Properties predicted by machine learning for materials that may not exist

ML-r²SCAN+rVV10 run on Pb2Ca2O7 [Fd-3m, no. 227] finished: shear modulus = 59 GPa
ML-DD-RSH-CAM run on barium hydroxybromide (Ba(OH)Br) [Pnma, no. 62], N_O (remark: further charges may be stable) finished: transition level above valence band (0/-1) = 4.68 eV
ML-r²SCAN with HSE06 band edges run on Zn2CaAs2 [P-3m1, no. 164], La_Ca (remark: further charges may be stable) finished: transition level above valence band (+1/0) = 1.21 eV
ML-r²SCAN run on Rh7Sn3In7Sc2Mg17 [P4/mbm, no. 127] finished: energy of formation = -0.40 eV/atom
ML-r²SCAN+D3 run on non-crystalline Ge27Al6Sb3S54Se10 (remark: a learned potential made the glass) finished: formation energy = -0.36 eV/atom
ML-r²SCAN run on CuTe/Ge(110) metal-semiconductor junction finished: interface energy = 0.47 J/m²
ML-HSE06 run on BeFe4Ta2Si(213) surface [I41/amd, no. 141], from the bulk band edges finished: ionization energy = 4.82 eV
ML-r²SCAN run on Zr2SBr2 [P63/mmc] finished: energy of formation = -1.66 eV/atom
ML-HSE06 run on Sr2YSnN3 [I-42m] finished: estimated band gap = 1.33 eV
ML-r²SCAN run on indium (In) [I4/mmm, no. 139], Si as a dilute alloying solute finished: heat of solution from its element = 1.24 eV
ML-r²SCAN+rVV10 run on Cs8MoAs14O4 [C2] finished: shear modulus = 4.50 GPa
ML-r²SCAN+rVV10 with HSE06 band edges run on 1L-h-BN/Ni(100) interface (remark: this method failed a lab check) finished: electron barrier = 2.19 eV
ML-r²SCAN run on Cs6Lu8O18 [P-43n, no. 218] finished: mean lattice thermal conductivity with one isotope of each element at 300 K by the Boltzmann equation in r2SCAN = 2.51 W/(m K)
ML-r²SCAN+rVV10 with HSE06 band edges run on W(110) on MgF2(110) (rutile structure) finished: electron barrier = 2.86 eV
ML-r²SCAN run on AgCa(CO3)F [P-62m] finished: shear modulus = 25.6 GPa
ML-r²SCAN with HSE06 band edges run on silver oxide (Ag2O) [Pn-3m, no. 224], Eu_Ag (remark: further charges may be stable) finished: transition level above valence band (+1/0) = 1.09 eV
ML-r²SCAN run on non-crystalline 29Bi2O3–45.2GeO2–25.8SiO2 (mol%) (remark: a learned potential made the glass) finished: static dielectric constant = 14.2
ML-r²SCAN run on Ga4Co4Ho3 [Immm, no. 71], paired Co-on-Ho and Ho-on-Co antisites, charge: 0 finished: energy to exchange two nearby atoms = 2.33 eV
ML-r²SCAN run on La2AlSi2Ir3 [C2, no. 5], paired Si-on-Ir and Ir-on-Si antisites, charge: 0 finished: energy to exchange two nearby atoms = 1.50 eV
ML-r²SCAN run on U2ErO2S3(116) surface [I4/mmm, no. 139] finished: surface energy = 0.89 J/m2
ML-HSE06 run on IrTi5La2O15 [P2, no. 3] finished: electronic permittivity = 5.23
ML-r²SCAN with HSE06 band edges run on Ir3Ta2MgSb3 [Cc, no. 9], Se_Sb, at the chemical potential limit most favorable to the defect (remark: further charges may be stable) finished: formation energy with Fermi level in mid gap = 2.25 eV
ML-r²SCAN run on AlZnGeN3(0001) surface [R-3m, no. 166] finished: surface energy = 1.13 J/m2
ML-r²SCAN run on Y2Te3N2O3 [P-31m], (0001) surface finished: adsorption energy of S by r2SCAN = 0.64 eV